Approximate values from a learned model for known or invented materials (not calculations).

Task: estimate the ML-r2SCAN on a learned potential's paths result for strontium vacancy (V_Sr) diffusion in Pd2SrGe [#62] (path: the easiest).
Answer: E_m 0.86 eV

Q: What does ML-r2SCAN+rVV10 give for a (100)-oriented surface of In4AsSe3 [#139]?
A: The surface energy is 0.45 J m-2.

Q: What does ML-DFT-r2SCAN give for LaIr2Sn2 [P4/nmm]?
A: The Drude plasma frequency is 3.63 eV.

Q: What does ML-HSE06 + spin-orbit coupling give for the interface of In0.5Al0.0625Ga0.4375As with InAsP (P fraction 0.375) on InP(001) (remark: this method failed a lab check)?
A: The conduction band step from In0.5Al0.0625Ga0.4375As to InAs0.625P0.375 is -0.06 eV.

Q: What does ML-DFT-r2SCAN give for a (110)-oriented surface of InRuMg [#63]?
A: The vacuum work function is 3.81 eV.

Task: estimate the ML-r2SCAN+U result for MnP3O9 [#56] (remark: without LO-TO splitting).
Answer: highest-frequency Γ mode without LO–TO splitting 1334 cm-1

Task: estimate the ML-DFT-r2SCAN result for Ba6SrZrB6O18 [#148].
Answer: static relative permittivity 12.4

Task: estimate the ML-DFT-r2SCAN result for Y3Mo deposited on amorphous Al2O3 (remark: a learned potential made the glass).
Answer: rigid work of separation 3.57 J m-2

Task: estimate the ML model of a dielectric-dependent hybrid + spin-orbit coupling result for Ba0.5Pb0.5Hf0.5Ti0.5O3/LaYO3 on SrZr0.5Hf0.5O3(001) (remark: this method failed a lab check).
Answer: conduction band step from Ba0.5Pb0.5Hf0.5Ti0.5O3 to LaYO3 2.81 eV

Q: What does ML-r2SCAN+rVV10 give for Ba3AsI3 [Pm-3m]?
A: The formation enthalpy is -1.87 eV per atom.

Q: What does ML-DFT-r2SCAN give for SmCaB5O10 [P213] (remark: without LO-TO splitting)?
A: The highest-frequency Γ mode without LO–TO splitting is 1528 cm-1.

Task: estimate the ML-DFT-HSE06 result for the (10-11) surface of SrGeTe2 [R-3m] (from the bulk band edges).
Answer: ionization potential (IP) 4.75 eV

Task: estimate the ML-r2SCAN+rVV10 with HSE06 band edges result for cubic HfO2 (111) with an AgIn5Se8 (001) overlayer.
Answer: valence band step from HfO2 to AgIn5Se8 2.12 eV

Q: What does ML-DFT-r2SCAN give for the V_Nb^0 defect in NbTi2 [#62] (at the Nb-rich extreme)?
A: The E_f is 2.35 eV.

Task: estimate the ML-DFT-r2SCAN result for the (010) surface of CaVTe4 [Pbam].
Answer: vacuum work function 4.83 eV

Task: estimate the ML-HSE06, on the structure from r2SCAN+rVV10 result for Mg4Se3Te [#5].
Answer: ε_∞ (HSE06) 4.53